Machine-learning estimates, not calculations

Formula  Space group  System  Theory  Remark  Result
bixbyite In2O3  -  F_i-O_i pair  ML-HSE06  -  complex binding energy for total charge 0 0.73 eV
zinc-blende AlAs  -  Zr_Al-Mn_i pair  estimated HSE06  -  neutral binding energy 0.74 eV
hexagonal La2O3  -  Nb on La's site next to S on O's site  ML-estimated HSE06  -  binding energy for all-neutral constituents 0.9 eV
zinc-blende InP  -  Ga at a P site next to an extra, interstitial Co atom  ML-HSE06  -  charge-neutral pair binding energy 1.5 eV
SrTiO3  I4/mcm  Nb_i in charge state +5, tetragonal  estimated r2SCAN  -  kinetic barrier to long-range diffusion 3.15 eV
diamond cubic Si  -  Cl_i interstitial paired with interstitial F  ML-predicted HSE06  -  defect-pair binding energy for Cl_i(+1) + F_i(-1) → Cl_i–F_i(0) 1.34 eV
wurtzite BeO  -  1NN complex of the Re-on-Be substitution with Ga substituting for Be  ML-HSE06  -  pair binding energy for a Fermi level at the conduction band's bottom -1.19 eV
Hf0.5Zr0.5O2 in hafnia's polar orthorhombic form, with Hf and Zr in alternate (001) planes  -  Ge occupying one Hf site and Mg at a site normally held by Hf on neighbouring sites  ML-estimated HSE06  shallow levels aren't counted  transition level above valence band (0/-2) 1.38 eV
wurtzite GaN  P63mc  complex of carbon in place of one nitrogen atom and zirconium on the gallium site  ML-HSE06  shallow levels aren't counted  +1/0 thermodynamic level (from VBM) 0.34 eV
α-Al2O3  -  V_Al-Co_i complex  estimated HSE06  -  binding energy (attraction positive) for v_Al(-2) + Co_i(+2) → v_Al–Co_i(0) 4.06 eV
monoclinic HfO2  -  Y on Hf's site next to interstitial O  ML-HSE06  -  binding energy with pair and constituents neutral 1.08 eV
α-quartz SiO2  -  V_O vacancy next to a H_i interstitial  estimated HSE06  shallow levels aren't counted  ε(+3/+1) − E_V 1.3 eV
diamond-cubic Ge  Fd-3m  Si_Ge-Be_i pair  estimated HSE06  -  charge-neutral pair binding energy 0.26 eV
beta-Si3N4  -  first-neighbour pair formed by Ca on the Si sublattice and Mg occupying one Si site  ML-estimated HSE06  -  neutral binding energy 1.92 eV
β-Ga2O3  -  copper at a gallium site paired with nitrogen replacing an oxygen atom  surrogate HSE06  -  association energy for Cu_Ga(0) + N_O(+4) → Cu_Ga–N_O(+4) 1.85 eV
4H-SiC  -  Cr_Si + V_Si complex, q = -2  estimated r2SCAN  -  migration barrier 3.87 eV